# Machine-learning estimates for known or invented materials

Calculations on a film of cubic NdHg(100) on cubic InP(110), lattice match 4 with ML-r2SCAN+rVV10 with HSE06 band edges (remark: this method failed a lab check; 4f levels left out) yield an electron barrier of 0.3 eV.
With ML-r2SCAN+rVV10 with HSE06 band edges, we obtain for a film of tetragonal Pt3Ge(101) on tetragonal CuGaSe2(110) (remark: this method failed a lab check) an electron barrier of 0.5 eV.
With ML-r2SCAN+rVV10 with HSE06 band edges, we obtain for Pmmn Cu3Al(100) on P-3m1 MgAl2C2(10-11) (remark: this method failed a lab check) an electron barrier of 1.8 eV.
Calculations on P4132 Ta3Al2C(100) on R-3c LaAlO3(11-20) with ML-r2SCAN+rVV10 with HSE06 band edges (remark: this method failed a lab check) yield an electron barrier of 1.1 eV.
Calculations on P-62m Pd2Si(0001) on C2/m Zn2V2O7(021) with ML-r2SCAN+rVV10 with HSE06 band edges (remark: this method failed a lab check) yield an electron barrier of 0.3 eV.
With ML-r2SCAN+rVV10 with HSE06 band edges, we obtain for Fm-3m La(111) on F-43m AlSb(110) (remark: this method failed a lab check) an electron barrier of 0.8 eV.
Calculations on a film of monoclinic Ni5Ge3(100) on monoclinic Ta2O5(100) with ML-r2SCAN+rVV10 with HSE06 band edges (remark: this method failed a lab check) yield an electron barrier of 0.6 eV.
Calculations on P-6m2 MoP(0001) on Pm-3m SrTiO3(110) with ML-r2SCAN+rVV10 with HSE06 band edges (remark: this method failed a lab check) yield an electron barrier of 0.2 eV.
Calculations on P21/m MoTe2(001) on P-3m1 PtS2(0001) with ML-r2SCAN+rVV10 with HSE06 band edges (remark: this method failed a lab check) yield an electron barrier of 0.4 eV.
Calculations on a film of cubic Cu(111) on orthorhombic Ca3AsN(100) with ML-r2SCAN+rVV10 with HSE06 band edges (remark: this method failed a lab check) yield an electron barrier of 1.4 eV.
With ML-r2SCAN+rVV10 with HSE06 band edges, we obtain for P6/mmm TaB2(10-11) on C2/m ZnV2O6(10-1) (remark: this method failed a lab check) an electron barrier of 0.5 eV.
With ML-r2SCAN+rVV10 with HSE06 band edges, we obtain for a film of cubic LaCd(111) on monoclinic PrCuS2(001) (remark: this method failed a lab check; 4f levels left out) an electron barrier of 0.5 eV.
Calculations on P21/m MoTe2(001) on P63mc AlN(11-20) with ML-r2SCAN+rVV10 with HSE06 band edges (remark: this method failed a lab check) yield an electron barrier of 3.7 eV.
With ML-r2SCAN+rVV10 with HSE06 band edges, we obtain for a film of hexagonal Ru(10-10) on monoclinic YNbO4(010) (remark: this method failed a lab check) an electron barrier of 0.9 eV.
With ML-r2SCAN+rVV10 with HSE06 band edges, we obtain for a film of cubic LaB6(111) on rhombohedral Ba3As2O8(0001) (remark: this method failed a lab check) an electron barrier of 2.2 eV.
With ML-r2SCAN+rVV10 with HSE06 band edges, we obtain for a film of cubic NdZn(110) on cubic BN(111)B, lattice match 3 (remark: this method failed a lab check; 4f levels left out) an electron barrier of 3.6 eV.